Surrogate-model predictions

{"formula": "diamond", "case": "vacancy-assisted S on C sites (with V_C) in charge state +1", "xc": "surrogate HSE06", "migration barrier [eV]": 7.78}
{"formula": "α-quartz SiO2", "case": "interstitial O atom and one Be atom in place of a host Si atom on neighbouring sites", "xc": "surrogate HSE06", "remark": "shallow levels aren't counted", "transition level for -1/-2 relative to the VBM [eV]": 4.53}
{"formula": "theta-Al2O3", "case": "Mo_Al-P_Al complex", "xc": "ML-HSE06", "remark": "shallow levels aren't counted", "transition level above valence band (-1/-2) [eV]": 5.68}
{"formula": "β-Ga2O3", "case": "Mo on Ga's site next to W on Ga's site", "xc": "estimated HSE06", "neutral binding energy [eV]": 0.16}
{"formula": "4H-SiC", "case": "As on C's site next to Au on C's site", "xc": "ML-estimated HSE06", "remark": "shallow levels aren't counted", "ε(+2/+1) above the valence band maximum [eV]": 0.59}
{"formula": "ZrSiO4", "case": "N atom at an interstitial site in charge state -1, zircon-type", "xc": "surrogate r2SCAN", "migration energy [eV]": 1.31}
{"formula": "Hf0.5Zr0.5O2 in hafnia's polar orthorhombic form, with Hf and Zr in alternate (001) planes", "case": "Ag on Zr's site next to interstitial K", "xc": "surrogate HSE06", "binding energy of the complex formed via Ag_Zr(+1) + K_i(+1) → Ag_Zr–K_i(+2) [eV]": 0.39}
{"formula": "monoclinic HfO2", "sg": "P21/c", "case": "C replacing an O atom next to a Li_Hf substitution", "xc": "estimated HSE06", "pair binding energy for a Fermi level at the conduction band's bottom [eV]": -1.92}
{"formula": "cubic BN", "case": "Sr-on-B substitution and substitutional F on the N site side by side", "xc": "surrogate HSE06", "complex binding energy with E_F at the conduction band's bottom [eV]": 2.35}
{"formula": "wurtzite GaN", "sg": "P63mc", "case": "nearest-neighbour pair of C on the N sublattice and a single Ti atom replacing Ga", "xc": "ML-estimated HSE06", "binding energy evaluated at mid-gap [eV]": 0.75}
{"formula": "2H-AlN", "case": "As occupying one N site in the first coordination shell of Cd substituting for Al", "xc": "estimated HSE06", "complex binding energy for total charge +2 [eV]": 2.15}
{"formula": "zinc-blende GaP", "sg": "F-43m", "case": "Mg at a site normally held by Ga and a single K interstitial side by side", "xc": "estimated HSE06", "binding energy (positive if they attract) (between neutral defects) [eV]": 2.76}
{"formula": "diamond-cubic Ge", "case": "nearest-neighbor pair of interstitial Fe and Ag in place of one Ge atom", "xc": "ML-estimated HSE06", "fixed-charge binding energy for Ag_Ge(-1) + Fe_i(+1) → Ag_Ge–Fe_i(0) [eV]": 0.96}
{"formula": "baddeleyite (ZrO2)", "case": "substitutional Ni on the Zr sublattice beside Ca replacing a Zr atom", "xc": "surrogate HSE06", "remark": "shallow levels aren't counted", "thermodynamic 0/-1 level above the valence band [eV]": 1.37}
{"formula": "Si", "sg": "Fd-3m", "case": "0 state of Cr_Si–V_Si pair, diamond-cubic", "xc": "ML-estimated r2SCAN", "migration barrier [eV]": 1.38}
{"formula": "cuprite (Cu2O)", "case": "complex of B on the Cu site and an extra, interstitial H atom", "xc": "estimated HSE06", "complex binding energy with E_F at the conduction band's bottom [eV]": 0.11}
{"formula": "zinc-blende GaAs", "case": "O on As's site next to interstitial Cu", "xc": "ML-estimated HSE06", "binding energy (positive if they attract) (O_As(+1) + Cu_i(+1) → O_As–Cu_i(+2)) [eV]": -0.02}
{"formula": "zinc-blende CdTe", "case": "nearest-neighbour configuration of a vacancy on the Te sublattice and a single F atom replacing Te", "xc": "surrogate HSE06", "reaction energy gain for F_Te(-1) + v_Te(0) → F_Te–v_Te(-1) [eV]": 0.48}
{"formula": "molybdenite (MoS2)", "sg": "P63/mmc", "case": "Mn on Mo's site next to interstitial O", "xc": "ML-estimated HSE06", "fixed-charge binding energy (q = -1) [eV]": 0.15}
{"formula": "wurtzite ZnO", "case": "complex of S at an O site and a K atom at an interstitial site", "xc": "ML-estimated HSE06", "binding energy for all-neutral constituents [eV]": 0.09}
{"formula": "alpha-quartz GeO2", "case": "Mn_i interstitial beside a Hf_Ge substitution", "xc": "ML-predicted HSE06", "complex binding energy with E_F at mid-gap [eV]": 0.27}
{"formula": "crystalline InGaZnO4, with Ga and Zn ordered in rows", "case": "complex of Re at a Zn site and a Be interstitial", "xc": "ML-predicted HSE06", "remark": "shallow levels aren't counted", "ε(+5/+4) − E_V [eV]": 1.26}
{"formula": "bixbyite In2O3", "case": "Ca atom occupying an In site paired with Cd in place of one In atom", "xc": "ML-predicted HSE06", "fixed-charge binding energy (q = +1) [eV]": 0.9}
{"formula": "beta-Si3N4", "sg": "P63/m", "case": "Si vacancy next to one Nb atom in place of a host Si atom", "xc": "estimated HSE06", "binding energy (attraction positive) for Nb_Si(+1) + v_Si(-2) → Nb_Si–v_Si(-1) [eV]": 2.5}